Machine-learning estimates, not calculations

formula, method, remark, work of separation [J/m²]
dititanium oxide (10-10) [P-3m1]/YZn (111) [Pm-3m] junction, surrogate r2SCAN+rVV10, -, 3
Ta(110) on Al-ended Nb2AlC(0001) (211 MAX structure), surrogate r2SCAN+rVV10, "this method has passed no lab check, and failed one on pairs that react", 4.4
P63/mmc Mo2GaC(10-10) on P-43m Cu3TaS4(110), surrogate r2SCAN+rVV10, this method failed a lab check: work of separation, 1
scandium trialuminide (110) [Pm-3m]/indium (101) [I4/mmm] junction, surrogate r2SCAN+rVV10, -, 1.8
Pm-3m CsHgF3(100) on P4/nmm BaHI(001), surrogate r2SCAN+rVV10, -, 0.8
molybdenum (110) [Im-3m]/Nb3S4 (10-10) [P6_3/m] junction, surrogate r2SCAN+rVV10, -, 2.3
Fm-3m KBr(110) on F-43m GaN(110), surrogate r2SCAN+rVV10, -, 0.7
YPd3 (110) [Pm-3m]/cobalt monogermanide (100) [C2/m] junction, surrogate r2SCAN+rVV10, -, 3.1
nickel monoboride (111) [Cmcm]/palladium silicide (0001) [P-62m] junction, surrogate r2SCAN+rVV10, -, 2.8
HgIn (10-14) [R-3m]/scandium oxysulfide (0001) [P6_3/mmc] junction, surrogate r2SCAN+rVV10, this method failed a lab check: work of separation, 0.5
tungsten carbide (10-10) [P-6m2]/Pd20Te7 (11-20) [R-3] junction, surrogate r2SCAN+rVV10, -, 2.7
tantalum diboride (10-12) [P6/mmm]/Cu2HgSiS4 (010) [Pmn2_1] junction, surrogate r2SCAN+rVV10, this method failed a lab check: work of separation, 2.3